Surrogate-model predictions

compound & functional & remark & work of separation [J m⁻²] \\
\hline
Ce(001)/VB(101) & estimated r2SCAN+rVV10 & this method has passed no lab check, and failed one on pairs that react & 3.46 \\
tetragonal TaP(101) with an α-MoGe2(001) overlayer & estimated r2SCAN+rVV10 & - & 3.01 \\
orthorhombic In4Se3(010) with a cubic PbS(100) overlayer & estimated r2SCAN+rVV10 & - & 0.26 \\
Pm-3m LaZn(111) on Pm-3m YMg(110) & estimated r2SCAN+rVV10 & - & 1.86 \\
rhombohedral NaErS2(10-14) with a rock-salt HoS(100) overlayer & estimated r2SCAN+rVV10 & this method failed a lab check: work of separation & 1.46 \\
P-31m CaSb2O6(11-20) on P63mc BeO(10-10) & estimated r2SCAN+rVV10 & - & 1.56 \\
1T-PtTe2(0001) with a monoclinic Nb2Se(001) overlayer & estimated r2SCAN+rVV10 & - & 0.64 \\
trigonal HfS2(0001) with a hexagonal TaSi2(0001) overlayer & estimated r2SCAN+rVV10 & this method failed a lab check: work of separation & 0.74 \\
cubic PbSe(100) with an orthorhombic TiGe2(001) overlayer & estimated r2SCAN+rVV10 & this method failed a lab check: work of separation & 0.95 \\
Co(0001)/Ca-terminated CaTiO3(010) & estimated r2SCAN+rVV10 & this method failed a lab check: a work of adhesion's change between two substrates & 1.17 \\
hexagonal Dy(0001) with a cubic Mo3Ga(110) overlayer & estimated r2SCAN+rVV10 & - & 3.62 \\
I4/m Nb5Te4(100) on R-3m Bi4Se3(0001) & estimated r2SCAN+rVV10 & - & 0.28 \\